Within ML-r2SCAN meta-GGA, the Co-Ni-Al compound Co2NiAl in I-4m2, no. 119 is found to have a minimum unscreened plasma frequency of 6.43 eV.
Within ML-r2SCAN+rVV10, ordered Ca0.5Sr0.5Cu2 in Pm, no. 6 is found to have a minimum unscreened plasma frequency of 3.60 eV.
the Ca-Pd-Au compound Ca2Pd3Au in Cm, no. 8 was studied in ML-r2SCAN meta-GGA, where its minimum unscreened plasma frequency equals 3.58 eV.
La2Rh4GeAs3 in P-4m2, no. 115 was studied in ML-r2SCAN meta-GGA, where its minimum unscreened plasma frequency equals 2.15 eV.
Within ML-r2SCAN meta-GGA, Ba2CoPdN (barium cobalt palladium nitride) in P4/mmm, no. 123 is found to have a minimum unscreened plasma frequency of 0.96 eV.
ScTaNbO (scandium tantalum niobium oxide) in Pmn2_1, no. 31 was studied in ML-r2SCAN meta-GGA, where its minimum unscreened plasma frequency equals 2.21 eV.
Ti4GeC2Cu in P-6m2, no. 187 was studied in ML-r2SCAN meta-GGA, where its minimum unscreened plasma frequency equals 2.33 eV.
the La-Mg-Ir-Sn compound La2MgIr3Sn4 in P-4m2, no. 115 was studied in ML-r2SCAN meta-GGA, where its minimum unscreened plasma frequency equals 2.29 eV.
Within ML-r2SCAN meta-GGA, Mg2In3Fe16 in Cmcm is found to have a minimum unscreened plasma frequency of 3.80 eV.
BaAs2 (barium arsenide) in P-3m1, no. 164 was studied in ML-r2SCAN meta-GGA, where its minimum unscreened plasma frequency equals 1.03 eV.
MnRuPd in Cmcm was studied in ML-r2SCAN meta-GGA, where its minimum unscreened plasma frequency equals 2.46 eV.
the Hf-Mg-Pd compound Hf3Mg8Pd in R3m, no. 160 was studied in ML-r2SCAN meta-GGA, where its minimum unscreened plasma frequency equals 2.22 eV.
Within ML-r2SCAN meta-GGA, Sr2Au4InSn3 in P-4m2 is found to have a minimum unscreened plasma frequency of 4.83 eV.
Within ML-r2SCAN meta-GGA, Ti2CuAuN in P4/mmm is found to have a minimum unscreened plasma frequency of 2.92 eV.
Within ML-r2SCAN meta-GGA, the La-Mg-Ga-Co compound La2Mg5Ga6Co15 in Fmm2, no. 42 is found to have a minimum unscreened plasma frequency of 2.03 eV.
Hf5Hg5Te9S4 in I-4m2, no. 119 was studied in ML-r2SCAN+rVV10, where its minimum unscreened plasma frequency equals 0.25 eV.
Mo4InGaN2 in R-3m was studied in ML-r2SCAN meta-GGA, where its minimum unscreened plasma frequency equals 2.03 eV.
AgTi5S8 (silver titanium sulfide) in Cm, no. 8 was studied in ML-r2SCAN meta-GGA, where its minimum unscreened plasma frequency equals 0.65 eV.
ScCo2BeB2 (scandium cobalt beryllium boride) in P6/mmm, no. 191 was studied in ML-r2SCAN meta-GGA, where its minimum unscreened plasma frequency equals 3.78 eV.
Within ML-r2SCAN meta-GGA, LaRhZn4 in Pmma is found to have a minimum unscreened plasma frequency of 2.99 eV.
Within ML-r2SCAN+rVV10, Ba4BiZn2N2 (barium bismuth zinc nitride) in C2/m, no. 12 is found to have a minimum unscreened plasma frequency of 0.58 eV.
Within ML-r2SCAN meta-GGA, SrCa3Al3Pd2 in P-3m1 is found to have a minimum unscreened plasma frequency of 3.05 eV.
the Ag-Bi-Mo-Pb compound AgBi2MoPb2 in C2/m, no. 12 was studied in ML-r2SCAN+rVV10, where its minimum unscreened plasma frequency equals 2.07 eV.
the Mg-Ag-Ta-Al compound Mg2AgTa3Al4 in P-4m2, no. 115 was studied in ML-r2SCAN meta-GGA, where its minimum unscreened plasma frequency equals 2.01 eV.
Within ML-r2SCAN meta-GGA, the Ca-Zn-Al compound CaZn17Al in Cmmm, no. 65 is found to have a minimum unscreened plasma frequency of 4.99 eV.
Within ML-r2SCAN meta-GGA, Ge4SiAsS2 in P2/m, no. 10 is found to have a minimum unscreened plasma frequency of 1.53 eV.
Ba2Au3Zn4Ga in P-4m2 was studied in ML-r2SCAN meta-GGA, where its minimum unscreened plasma frequency equals 2.77 eV.
Within ML-r2SCAN meta-GGA, the Ca-Pd-Au compound Ca2PdAu8 in P4/mmm, no. 123 is found to have a minimum unscreened plasma frequency of 4.89 eV.
Within ML-r2SCAN meta-GGA, ZnNb6Te8 (zinc niobium telluride) in P-3, no. 147 is found to have a minimum unscreened plasma frequency of 0.94 eV.
CaTi2Te5 (calcium titanium telluride) in P-1, no. 2 was studied in ML-r2SCAN meta-GGA, where its minimum unscreened plasma frequency equals 0.78 eV.
Pr8GeSe3S4 in R-3m, no. 166 was studied in ML-r2SCAN+rVV10, where its minimum unscreened plasma frequency equals 3.42 eV.
Within ML-r2SCAN meta-GGA, the Sc-Ni-Pt compound Sc2NiPt in P2_1/m, no. 11 is found to have a minimum unscreened plasma frequency of 3.22 eV.